{"formula": "Sr₄Sn₃O₁₀", "sg": "I4/mmm, no. 139", "case": "(001)-oriented surface, from the bulk band edges", "xc": "ML-r2SCAN", "ionization potential [eV]": 4.7}
{"formula": "CdGa4As4Se", "sg": "R3m", "case": "(11-20) surface, from the bulk band edges", "xc": "ML-HSE06", "ionization potential [eV]": 5.3}
{"formula": "CaGaP", "sg": "Pna21", "case": "(001) surface, from the bulk band edges", "xc": "ML-HSE06", "ionization potential [eV]": 3.7}
{"formula": "thallium monoselenide (TlSe)", "sg": "Pnnm, no. 58", "case": "(010)-oriented surface, from the bulk band edges", "xc": "ML-r²SCAN+rVV10", "ionization potential [eV]": 5.3}
{"formula": "cadmium diarsenide (CdAs₂)", "sg": "P4₁2₁2, no. 92", "case": "(111)-oriented surface, from the bulk band edges", "xc": "ML-HSE06", "ionization potential [eV]": 5.3}
{"formula": "vanadium tetrasulfide (VS₄)", "sg": "C2/c, no. 15", "case": "(101̄)-oriented surface, from the bulk band edges", "xc": "ML-r²SCAN+rVV10", "ionization potential [eV]": 5.2}
{"formula": "Rb2MnH6", "sg": "Fm-3m", "case": "(110) surface, from the bulk band edges", "xc": "ML-r²SCAN+rVV10", "ionization potential [eV]": 5.5}
{"formula": "AuAlSeS", "sg": "R3m, no. 160", "case": "(112̄0)-oriented surface, from the bulk band edges", "xc": "ML-r2SCAN", "ionization potential [eV]": 5.7}
{"formula": "ordered Cs₀.₅Rb₀.₅Ag₂PS₄", "sg": "P3̄m1, no. 164", "case": "(0001)-oriented surface, from the bulk band edges", "xc": "ML-HSE06", "ionization potential [eV]": 4.4}
{"formula": "TiSi₃C₂O₁₂", "sg": "P6₃/mmc, no. 194", "case": "(0001)-oriented surface, from the bulk band edges", "xc": "ML-r²SCAN+rVV10", "ionization potential [eV]": 8.3}
{"formula": "PmGe₂Se₂S₂", "sg": "C2, no. 5", "case": "(601̄)-oriented surface, from the bulk band edges", "xc": "ML-HSE06", "remark": "4f levels left out", "ionization potential [eV]": 5.7}
{"formula": "Ra3ReH7", "sg": "P63/mmc", "case": "(10-10) surface, from the bulk band edges", "xc": "ML-r2SCAN", "ionization potential [eV]": 2.4}
{"formula": "Fe₃HgC₂S₂N₅", "sg": "Cmmm, no. 65", "case": "(010)-oriented surface, from the bulk band edges", "xc": "ML-r2SCAN", "ionization potential [eV]": 5.3}
{"formula": "Ba3Sm5Be2Ag5Te5Se10", "sg": "P-1", "case": "(011) surface, from the bulk band edges", "xc": "ML-HSE06", "remark": "4f levels left out", "ionization potential [eV]": 5.2}
{"formula": "strontium phosphate (Sr₃(PO₄)₂)", "sg": "R3̄m, no. 166", "case": "(0001)-oriented surface, from the bulk band edges", "xc": "ML-r2SCAN", "ionization potential [eV]": 4.6}
{"formula": "PtWSe₄", "sg": "Cm, no. 8", "case": "(100)-oriented surface, from the bulk band edges", "xc": "ML-HSE06", "ionization potential [eV]": 5.5}